a-Ba–Ti–B (78 at.% Ba, 19 at.% Ti and 3 at.% B) / ML-r2SCAN meta-GGA (remark: a learned potential made the glass) / energy of formation: 0.02 eV atom⁻¹
ThZr$_{2}$P$_{6}$ [P6/mmm], (10$\bar{1}$0) surface / ML-r2SCAN meta-GGA / surface energy per unit area: 0.94 J/m^2